# Learned estimates of DFT results for materials that may not exist (not calculations)

- (011̄) Lu₄Ti₃O₁₂ surface (space group P1̄, no. 2): an ML model of the study of adsorption in HSE06 (starting from r2SCAN's structures) E_ads of CO (HSE06) -0.43 eV
- (100) SD-Li₂PO₂N surface: ML-r2SCAN ionisation energy 5.14 eV
- Na2Hf(OH)6 (space group P2): ML-r2SCAN+rVV10 bulk elastic modulus 43.4 GPa
- non-crystalline BSiHfON (14.8 at.% B, 12.5 at.% Si, 11.7 at.% Hf, 41.4 at.% O and 19.5 at.% N): ML-r2SCAN (remark: a learned potential made the glass) low-frequency dielectric constant 8.9
- CsLaMnS₃ (space group Cmcm, no. 63): ML-HSE06 estimated band-gap energy 3.20 eV
- RuO2 on AlGaSb2(001): ML-r2SCAN interface energy -4.16 J m-2
- K2HgSiTe2S2 (space group C2), Rh on Si's site: an ML model of the study of a defect (r2SCAN, against HSE06's band edges) (remark: further charges may be stable) ΔHf of the defect at EF = E_VBM + Eg/2 in its most favorable growth limit 1.93 eV
- YSc15Si4 (space group P321): ML-r2SCAN ΔHf -0.35 eV/atom
- Sc3ZrGe2C2 (space group P3m1): ML-r2SCAN estimated band-gap energy 0.00 eV
- MnN2Cl2 (space group C2/m): ML-r2SCAN+rVV10 electron effective mass m* 6.2 m_e
- CuGeO₃ (copper metagermanate) (space group P2₁/c, no. 14): ML-r2SCAN (remark: without LO-TO splitting) maximum zone-center phonon frequency (no LO-TO splitting) 771 cm-1
- Ba2AuSe4 (space group I4/mmm): ML-r2SCAN+rVV10 bulk elastic modulus 51.8 GPa
- Ba4PtTi2O10 (space group Cmce), K on Ba's site: ML-r2SCAN with HSE06 band edges (remark: further charges may be stable) charge-state transition level (0/−) referenced to the VBM 0.76 eV
- Ca₂RuO₄ (dicalcium ruthenate) (space group P2₁/c, no. 14): ML-r2SCAN estimated band-gap energy 0.33 eV
- K₂Cd(CO₃)₂ (space group R3̄m, no. 166), carbon vacancy migration, ion charge: 2, path: the easiest: ML-r2SCAN on a learned potential's paths migration barrier Em 1.30 eV
- Ga₃Al₅O₁₂ (space group Ia3̄d, no. 230), gallium vacancy migration, ion charge: 3, path: the easiest: ML-HSE06 on a learned potential's paths migration barrier Em 1.45 eV
- (100) SrAu₂Ge₂ surface (space group P4/nmm, no. 129): ML-r2SCAN adsorption energy E_ads of H at the r2SCAN level -0.11 eV
- Zn₂SiS₄ (space group Fmmm, no. 69): ML-HSE06+D3 estimated band-gap energy 3.55 eV
- GaN/In₀.₁₈₇₅Al₀.₃₇₅Ga₀.₄₃₇₅N heterojunction on a (0001) AlN substrate: ML-HSE06 + spin-orbit coupling (remark: this method failed a lab check) conduction band lineup (In₀.₁₈₇₅Al₀.₃₇₅Ga₀.₄₃₇₅N measured from GaN) -0.19 eV
- Sr₈AuN₂ (space group C2/m, no. 12): ML-r2SCAN+rVV10 shear modulus μ 7.6 GPa
- YHTe (space group P-6m2): ML-r2SCAN+rVV10 estimated band-gap energy 1.73 eV
- non-crystalline Se-As-Ga (23 at.% As and 11 at.% Ga, balance Se): ML-HSE06 (remark: a learned potential made the glass) estimated band gap excluding tail states 2.03 eV
- P42/mnm TiO2(110) on P3121 PrAsO4(10-10): ML-r2SCAN+rVV10 (remark: this method failed a lab check) work of separation per unit area 0.89 J m-2
- ZnTaO₃F (space group P1̄, no. 2), iron on the zinc site: ML-HSE06 (remark: further charges may be stable) charge-state transition level (+/0) referenced to the VBM 3.17 eV